Machine-learning estimates, not calculations

At the ML-HSE06 level, the complex formed by the vanadium interstitial and a zirconium-on-aluminum substitution in α-Al₂O₃ (remark: shallow levels aren't counted) shows a transition level ε(0/+1) measured from the VBM of 5.85 eV. According to ML-estimated HSE06, the La-on-Hf substitution with Co at an interstitial site as its nearest neighbour in HfO2 (Pca21) (remark: shallow levels aren't counted) has a distance of the +3/+2 level below the conduction band of 5.71 eV. At the surrogate HSE06 level, substitutional Zr on the Ga site next to an interstitial N atom in beta-Ga2O3 shows an energy gain upon Zr_Ga(+1) + N_i(+2) → Zr_Ga–N_i(+3) of -0.98 eV. According to ML-predicted HSE06, the Ba_Al-V_Al complex in zinc-blende AlAs has a complex binding energy for total charge -4 of -0.3 eV. At the surrogate HSE06 level, the Re_Mo-N_i complex in bulk 2H-MoS2 shows a Fermi-level-dependent binding energy at mid-gap of 0.65 eV. At the ML-predicted r2SCAN level, diffusing P interstitials with charge +1 in MgO (rock-salt) shows a diffusion barrier of 1.24 eV. According to surrogate r2SCAN, Fe on interstitial sites [+2] in Si (diamond-cubic) has a hopping barrier for long-range diffusion of 0.69 eV. According to estimated HSE06, arsenic in place of one nitrogen atom paired with yttrium in place of one aluminum atom in wurtzite AlN has a binding energy (positive if they attract) (As_N(+3) + Y_Al(+1) → As_N–Y_Al(+4)) of 0.96 eV. According to ML-predicted HSE06, a nearest-neighbor pair of a Cu interstitial and N in place of one O atom in α-quartz SiO2 (remark: shallow levels aren't counted) has a depth of the +1/0 level below the CBM of 4.72 eV. At the estimated HSE06 level, the Ta_Zr-Na_i complex in Hf0.5Zr0.5O2 in hafnia's polar orthorhombic form, with Hf and Zr in alternate (001) planes shows a binding energy of the pair in charge state -2 of 0.99 eV. According to surrogate HSE06, a nearest-neighbor pair of a W_In substitution and substitutional Nb on the In sublattice in CuAu-I ordered InGaAs2 (P-4m2) (an ordered alloy) has a neutral binding energy of 0.19 eV. According to ML-HSE06, the Nb_Be substitutional defect and an empty Be lattice site side by side in wurtzite BeO has an energy lowering upon pairing, Nb_Be(+1) + v_Be(-2) → Nb_Be–v_Be(-1) of 1.8 eV.